Machine-learning estimates, not calculations

When Fe(i)–Hf(In) in ZnGaInO4 (space group P2/m) (ordered arrangement of the alloy atoms) is calculated with ML-predicted HSE06 (remark: shallow levels aren't counted), the charge-state transition level (+4/+3) referenced to the VBM is 0.37 eV.
We ran ML-estimated HSE06 on Re(La)–P(O) in A-type La2O3 (remark: shallow levels aren't counted) and found that its charge-state transition level (+3/+1) referenced to the VBM is 2.45 eV.